Output of a DFT surrogate (not simulated directly):

* Ca2LaSc2Bi3 (P6mm): ML-r2SCAN+rVV10 plasma frequency 1.59 eV
* Rb2MoS3 (1-12) (P-1, No. 2): ML-r2SCAN+rVV10 γ_surf 0.27 J/m²
* cubic PrN(100)/trigonal Sb2Te(0001) interface: ML-r2SCAN+rVV10 (remark: this method failed a lab check) interface separation energy 0.59 J/m²
* Dy2TiO5 (Pnma, No. 62): ML-HSE06+D3 (remark: 4f levels left out) estimated band gap Eg 5.24 eV
* OsSi22O44(PO4) (P-6c2, No. 188): ML-DFT (r2SCAN) electron effective mass m* 21.0 m_0
* amorphous Al41.2O52.9N5.9: ML-r2SCAN+rVV10 (remark: a learned potential made the glass) gravimetric density 3.15 g/cm3
* CsBiS2 (110) (P2_1/c, No. 14), from the bulk band edges: ML-hybrid DFT (HSE06) valence band maximum below the vacuum level 4.78 eV
* NaHTeO4 (010) (Pc, No. 7): ML-r2SCAN+rVV10 γ_surf 0.63 J/m²
* La5RuBi2 (101) (Pnma, No. 62): ML-RPBE RPBE adsorption energy of C 1.73 eV
* YHf2N2 (R-3m): ML-DFT (r2SCAN) electrical resistivity at 300 K 41.2 μΩ-cm
* K5V10O27F (Pm, No. 6): ML-HSE06, on the structure from r2SCAN high-frequency dielectric constant (HSE06) 3.55
* WS2 (P6_3/mmc, No. 194), Cu dopant on a W site, in the growth regime where the defect forms most readily: ML-r2SCAN+rVV10 with HSE06 band edges (remark: further charges may be stable) formation energy with the Fermi level at midgap 3.03 eV
* Mg2Er/c-BN(001) Schottky junction: ML-DFT (r2SCAN) areal energy density of the interface 2.28 J/m²
* amorphous Ti-Zn-O (cation ratio Ti:Zn = 58:42): ML-r2SCAN+rVV10 (remark: a learned potential made the glass) gravimetric density 4.55 g/cm3
* Rh4Al2O9 (100) (C2/m, No. 12): ML-DFT (r2SCAN) γ_surf 1.10 J/m²
* BaSi(AsO4)2 (C2/m, No. 12), Si monovacancy, in the growth regime where the defect forms most readily: ML-r2SCAN with HSE06 band edges (remark: further charges may be stable) formation energy with the Fermi level at midgap 6.02 eV
* TiTa2V2C3 (P-31m, No. 162): ML-DFT (r2SCAN) G-modulus 144 GPa
* amorphous Al51N42H7 at 2.849 g/cm³: ML-r2SCAN+rVV10 (remark: a learned potential made the glass) Young's modulus 295 GPa
* MgPtGaIn (F-43m, No. 216): ML-DFT (r2SCAN) bulk modulus B0 99 GPa
* Ba3Al2S6 (C2/c): ML-hybrid DFT (HSE06) estimated band gap Eg 3.99 eV
* Ra(SbF6)2 (P1, No. 1): ML-r2SCAN+rVV10 electron effective mass m* 0.83 m_0
* Ce2Bi3Se11 (P1, No. 1), Ag dopant on a Se site: ML-DD-RSH-CAM (remark: further charges may be stable) acceptor ionization energy (0/−1) 0.79 eV
* Re3TcMo2 (P6_3/mmc, No. 194): ML-DFT (r2SCAN) G-modulus 137 GPa
* ordered Zr0.2Ti0.8N (20-21) (P6_3/mmc, No. 194): ML-DFT (r2SCAN) γ_surf 2.14 J/m²